Machine-learning estimates for real and hypothetical materials

Task: estimate the ML-r²SCAN+rVV10 result for a-Ni₅₃Si₃₄C₁₃ (at.%, 2.229 g/cm3) (remark: a learned potential made the glass).
Answer: Young's modulus 161 GPa

Q: What does ML-r²SCAN give for trigonal Zn₂MnTe₃ (space group P3m1)?
A: The isotope-pure κph at T = 300 K, averaged over directions (BTE, r2SCAN) is 10.4 W/(m·K).

Q: What does ML-r²SCAN+rVV10 with HSE06 band edges give for Zn(101̄0)/1L MoS₂ (remark: this method failed a lab check)?
A: The n-SBH is 0.47 eV.

Task: estimate the ML-r²SCAN+rVV10 with HSE06 band edges result for ScPtSb(110) on BaH₂(100).
Answer: band offset VBM(ScPtSb) − VBM(BaH₂) 2.70 eV

Task: estimate the ML-HSE06 + spin-orbit coupling result for the GaAsSb (31.25% Sb)–Hg₀.₁₂₅Zn₀.₃₇₅Mg₀.₅Se heterointerface on a (001) InP substrate (remark: this method failed a lab check).
Answer: band offset CBM(Hg₀.₁₂₅Zn₀.₃₇₅Mg₀.₅Se) − CBM(GaAs₀.₆₈₇₅Sb₀.₃₁₂₅) 0.18 eV

Task: estimate the ML-r²SCAN with HSE06 band edges result for the interface between YCu₂ and Ga₂AsP(001) (remark: this method failed a lab check).
Answer: n-SBH 0.74 eV

Q: What does ML-r²SCAN+rVV10 and PBEsol+U give for cubic arsenic(III) sulfide (space group I2₁3)?
A: The static dielectric constant is 7.3.

Task: estimate the ML-r²SCAN result for a dilute Ag solute in Pt (space group P63/mmc).
Answer: heat of solution ΔH_sol from the pure element 0.10 eV

Task: estimate the ML model of the study of adsorption in HSE06+D4 (starting from r²SCAN's structures) result for a tetragonal Nb₁₅O₁₉(100) slab (space group I4̄).
Answer: S adsorption energy (HSE06+D4) -3.06 eV

Task: estimate the ML-r²SCAN result for a trigonal RbNaGa₆O₄N₄(112̄2) slab (space group P3̄).
Answer: ionisation energy 4.66 eV

Task: estimate the ML-r²SCAN result for the (010) surface of Sr2TiO4 (space group Pbam).
Answer: ionisation energy 4.06 eV

Q: What does ML-r²SCAN give for the (10-14) surface of TaVC2 (space group R-3m)?
A: The r²SCAN adsorption energy of Cl is -1.46 eV.

Task: estimate the ML-r²SCAN+rVV10 result for CoSi₂(111)/1L GaTe.
Answer: Wad (unrelaxed) 0.33 J m-2

Q: What does ML-r²SCAN give for a monoclinic V₈MoCr₂(001) slab (space group C2/m)?
A: The work function is 3.77 eV.

Task: estimate the ML-r²SCAN result for the neutral Ge vacancy in hexagonal La₂PtGe₃ (space group P6/mmm) (Ge-rich).
Answer: energy of formation 1.99 eV

Task: estimate the ML-RPBE result for a monoclinic bismuth tetratitanate(110) slab (space group C2/c).
Answer: DFT (RPBE) adsorption energy for N* 2.45 eV

Task: estimate the ML-r²SCAN result for orthorhombic La₅Ge₂Bi₂ (space group Cmce).
Answer: estimated Eg 0.00 eV

Task: estimate the ML-r²SCAN result for monoclinic Ba₃La₃Ti₃Ga₂N₁₁ (space group P2₁/m).
Answer: K0 107 GPa

Q: What does an ML model of a dielectric-dependent hybrid + spin-orbit coupling give for BaTiO3/BaZrO3 on SrZr0.25Hf0.75O3(001) (remark: this method failed a lab check)?
A: The band offset CBM(BaZrO₃) − CBM(BaTiO₃) is 1.54 eV.

Task: estimate the ML-r²SCAN+rVV10 with HSE06 band edges result for monolayer SnSe on Au(111) (remark: this method failed a lab check).
Answer: n-SBH 1.02 eV

Q: What does ML-r²SCAN+rVV10 give for monoclinic B₁₀H₈Br₂MgCl₂N₂ (space group P2₁/c)?
A: The K0 is 12.9 GPa.

Task: estimate the ML-r²SCAN result for a cubic Ca₃CuTi₄O₁₂(211) slab (space group Im3̄m).
Answer: surface formation energy 1.20 J m-2

Task: estimate the ML-r²SCAN result for a dilute Mg impurity in omega-hafnium.
Answer: heat of solution ΔH_sol from the pure element 0.43 eV

Task: estimate the ML-r²SCAN result for a cubic Hf₂CoGe₂(311) slab (space group Fd3̄m).
Answer: work function 4.05 eV

Q: What does ML-r²SCAN with hybrid band edges give for amorphous Pr0.7B0.3O1.5 on monolayer MoS2 (remark: a learned potential made the glass; this method failed a lab check; 4f levels left out)?
A: The band offset CBM(Pr₀.₇B₀.₃O₁.₅) − CBM(MoS₂) is 3.68 eV.

Task: estimate the ML-PBEsol + spin-orbit coupling result for monoclinic Ag₂AlTe₃ (space group Cc).
Answer: ρ(300 K) 76 uOhm cm

Q: What does ML-r²SCAN+rVV10 give for a-ZnO–Al₂O₃–In₂O₃ (72.6 mol% ZnO, 14.6 mol% Al₂O₃, 12.7 mol% In₂O₃) (remark: a learned potential made the glass)?
A: The Young's modulus is 102 GPa.

Q: What does ML-r²SCAN give for I in Co at 450 K?
A: The Gibbs energy of GB segregation is -1.29 eV.

Q: What does ML-r²SCAN give for monoclinic Hf₂PdSi₂ (space group C2/m)?
A: The E_form is -0.86 eV atom⁻¹.

Task: estimate the ML-r²SCAN result for BeCa on amorphous SiO2 (remark: a learned potential made the glass).
Answer: W_sep (unrelaxed) 2.80 J m-2

Q: What does ML-r²SCAN+rVV10 give for Fm-3m SnF3(100) on P63/mmc Sr(10-10) (remark: this method failed a lab check)?
A: The work of separation W_sep is 3.26 J m-2.

Q: What does an ML model of a dielectric-dependent hybrid + spin-orbit coupling give for β-Al1.5Ga0.5O3/β-Al0.75In0.5Ga0.75O3 on β-AlIn0.25Ga0.75O3(−201) (remark: this method failed a lab check)?
A: The band offset VBM(β-Al₁.₅Ga₀.₅O₃) − VBM(β-Al₀.₇₅In₀.₅Ga₀.₇₅O₃) is -0.69 eV.